Surrogate-model predictions

{"compound": "zinc-blende SiGe", "system": "(As_Ge–Hᵢ) defect complex, an ordered alloy", "method": "estimated HSE", "remark": "shallow levels aren't counted", "transition level ε(2+/0) measured from the VBM [eV]": 0}
{"compound": "monoclinic ZrO₂", "system": "(Crᵢ–Niᵢ) defect complex", "method": "ML-estimated HSE", "remark": "shallow levels aren't counted", "transition level ε(+/0) measured from the VBM [eV]": 3.84}
{"compound": "cubic Y₂O₃", "space_group": "No. 206", "system": "(Si_Y–Clᵢ) defect complex", "method": "estimated HSE", "remark": "shallow levels aren't counted", "transition level ε(4+/3+) measured from the VBM [eV]": 0.17}
{"compound": "C", "space_group": "No. 227", "system": "(F_C–Ge_C) defect complex", "method": "ML-HSE", "remark": "shallow levels aren't counted", "transition level ε(−/2−) measured from the VBM [eV]": 4.41}
{"compound": "m-HfO₂", "system": "(Ba_Hf–Niᵢ) defect complex", "method": "ML-HSE", "remark": "shallow levels aren't counted", "transition level ε(−/2−) measured from the VBM [eV]": 3.72}
{"compound": "rutile GeO2", "space_group": "P42/mnm", "system": "Ca on Ge's site next to Si on Ge's site", "method": "estimated HSE", "remark": "shallow levels aren't counted", "transition level ε(−/2−) measured from the VBM [eV]": 1.44}
{"compound": "zinc-blende InP", "space_group": "No. 216", "system": "Be substitutional on In next to the vanadium interstitial", "method": "ML-estimated HSE", "remark": "shallow levels aren't counted", "transition level ε(+/0) measured from the VBM [eV]": 1.03}
{"compound": "wurtzite GaN", "space_group": "No. 186", "system": "(Hf_Ga–Gaᵢ) defect complex", "method": "ML-predicted HSE", "remark": "shallow levels aren't counted", "transition level ε(2+/0) measured from the VBM [eV]": 2.83}
{"compound": "HfSiO4", "space_group": "I41/amd", "system": "Br on O's site next to a vacancy of Hf", "method": "ML-predicted HSE", "remark": "shallow levels aren't counted", "transition level ε(0/−) measured from the VBM [eV]": 1.65}
{"compound": "cubic CeO₂", "system": "(Be_Ce–N_O) defect complex", "method": "ML-predicted HSE", "remark": "shallow levels aren't counted", "transition level ε(2+/+) measured from the VBM [eV]": 1.88}
{"compound": "zinc-blende CdTe", "space_group": "No. 216", "system": "(Feᵢ–Niᵢ) defect complex", "method": "ML-HSE", "remark": "shallow levels aren't counted", "transition level ε(+/0) measured from the VBM [eV]": 0.96}
{"compound": "tungstenite (WS₂)", "space_group": "No. 194", "system": "(Se_S–Cᵢ) defect complex", "method": "ML-predicted HSE", "remark": "shallow levels aren't counted", "transition level ε(2+/+) measured from the VBM [eV]": 0.44}
{"compound": "2H-MoS₂", "system": "(Sr_Mo–W_Mo) defect complex", "method": "estimated HSE", "remark": "shallow levels aren't counted", "transition level ε(0/−) measured from the VBM [eV]": 0.33}
{"compound": "rock-salt MgO", "system": "(B_Mg–In_Mg) defect complex", "method": "ML-predicted HSE", "remark": "shallow levels aren't counted", "transition level ε(0/−) measured from the VBM [eV]": 6.15}
{"compound": "cubic BAs", "space_group": "F-43m", "system": "Ca on B's site next to Mg on B's site", "method": "ML-predicted HSE", "remark": "shallow levels aren't counted", "transition level ε(+/0) measured from the VBM [eV]": 0.11}
{"compound": "wurtzite AlN", "space_group": "No. 186", "system": "(Br_N–Coᵢ) defect complex", "method": "estimated HSE", "remark": "shallow levels aren't counted", "transition level ε(+/0) measured from the VBM [eV]": 4.75}
{"compound": "cubic ZnSe", "system": "(Crᵢ–Cuᵢ) defect complex", "method": "ML-HSE", "remark": "shallow levels aren't counted", "transition level ε(3+/2+) measured from the VBM [eV]": 0.13}
{"compound": "4H-SiC", "space_group": "P63mc", "system": "Cl on Si's site next to interstitial Cl", "method": "ML-estimated HSE", "remark": "shallow levels aren't counted", "transition level ε(−/2−) measured from the VBM [eV]": 2.92}
{"compound": "zinc-blende ZnS", "space_group": "No. 216", "system": "(Sr_Zn–Nᵢ) defect complex", "method": "ML-HSE", "remark": "shallow levels aren't counted", "transition level ε(2+/+) measured from the VBM [eV]": 0.16}
{"compound": "InGaZnO₄", "space_group": "No. 10", "system": "(Nb_Ga–Mnᵢ) defect complex, an ordered alloy", "method": "ML-HSE", "remark": "shallow levels aren't counted", "transition level ε(5+/4+) measured from the VBM [eV]": 0.74}
{"compound": "wurtzite BeO", "space_group": "No. 186", "system": "(Mg_Be–Sb_Be) defect complex", "method": "estimated HSE", "remark": "shallow levels aren't counted", "transition level ε(3−/5−) measured from the VBM [eV]": 9.51}
{"compound": "alpha-Al2O3", "space_group": "R-3c", "system": "Sn on Al's site next to Ta on Al's site", "method": "ML-predicted HSE", "remark": "shallow levels aren't counted", "transition level ε(2−/3−) measured from the VBM [eV]": 7.7}
{"compound": "beta-Si₃N₄", "system": "(Ba_Si–Be_Si) defect complex", "method": "ML-estimated HSE", "remark": "shallow levels aren't counted", "transition level ε(3−/4−) measured from the VBM [eV]": 3.9}
{"compound": "2H-WSe₂", "system": "(Beᵢ–Hᵢ) defect complex", "method": "ML-estimated HSE", "remark": "shallow levels aren't counted", "transition level ε(+/0) measured from the VBM [eV]": 1.23}